Machine-learning estimates, not calculations

Q: What does estimated r2SCAN+rVV10 give for RbDyO$_{2}$(0001) covered by KSmS$_{2}$(0001)?
A: The separation work is 0.48 J/m^2.